Calculated results with some random noise added

| compound | case | theory | remark | transition level above valence band (+2/+1) [eV] |
|---|---|---|---|---|
| Hf0.5Zr0.5O2 in hafnia's polar orthorhombic form, with Hf and Zr in alternate (001) planes | H atom at an interstitial site beside a missing Zr atom | approximate HSE06 | the host may rearrange around v_Zr–H_i(+2); a lower state of v_Zr–H_i(+2) may be missing; the host may rearrange around v_Zr–H_i(+1) | 0.86 |